Right, the ML-estimated formation enthalpy of CdHC2I2 is 0.27 eV/atom.
Right, the ML-estimated formation enthalpy of LuGa1.6Te0.4 is -0.78 eV/atom.
Right, the ML-estimated formation enthalpy of Pt8Ge is -0.13 eV/atom.
Right, the ML-estimated formation enthalpy of TmPd2P2 is -0.9 eV/atom.
Right, the ML-estimated formation enthalpy of Ce$_3$SbO$_7$ is -3.2 eV/atom.
Right, the ML-estimated formation enthalpy of SrV2S6 is -1.2 eV/atom.
Right, the ML-estimated formation enthalpy of CrFe3 is -0.05 eV/atom.
Right, the ML-estimated formation enthalpy of Zr$_3$P$_2$ is -1.3 eV/atom.
Right, the ML-estimated formation enthalpy of AuI3 is -0.06 eV/atom.
Right, the ML-estimated formation enthalpy of GdH$_{12}$O$_6$F$_3$ is -1.6 eV/atom.
Right, the ML-estimated formation enthalpy of InRbO$_2$ is -1.8 eV/atom.
Right, the ML-estimated formation enthalpy of Ta3MnSe2N10 is -0.28 eV/atom.
Right, the ML-estimated formation enthalpy of MnH2TcO5 is -1.5 eV/atom.